The Va$_{O}$ (q = 0) defect in Hf$_2$ON$_2$ (No. 9) (O-rich conditions) was studied in ML-r²SCAN, where its formation energy equals 6.43 eV.
Within ML-r²SCAN, the (10-2) surface of ThGeB2 (Pm) is found to have a surface energy of 1.34 J/m2.